* orthorhombic ZrGe₂(010)/orthorhombic OsAs₂(001) interface, lattice match 2: ML-r2SCAN+rVV10 (remark: this method failed a lab check) work of separation 2.93 J/m²
* hexagonal ZnO(10-10)/TiSi₂(010) [Cmcm] interface: ML-r2SCAN+rVV10 (remark: this method failed a lab check) work of separation 2.32 J/m²
* cubic Ge(110)/rhombohedral MgTiO₃(0001) interface: ML-r2SCAN+rVV10 (remark: this method failed a lab check) work of separation 0.50 J/m²
* cubic TiN(100)/orthorhombic IrSi(011) interface: ML-r2SCAN+rVV10 (remark: this method failed a lab check) work of separation 1.80 J/m²
* Pnma GeS(100) on I-42d MgGeAs2(001): ML-r2SCAN+rVV10 (remark: this method failed a lab check) work of separation 0.58 J/m²
* cubic Ag(111)/trigonal CaMg₂Bi₂(0001) interface: ML-r2SCAN+rVV10 (remark: this method failed a lab check) work of separation 1.16 J/m²
* orthorhombic Ta₅B₆(111)/orthorhombic BaB₂Se₆(001) interface: ML-r2SCAN+rVV10 (remark: this method failed a lab check) work of separation 1.49 J/m²
* monoclinic Ga₂S₃(010)/tetragonal BaMoO₄(001) interface: ML-r2SCAN+rVV10 (remark: this method failed a lab check) work of separation 0.69 J/m²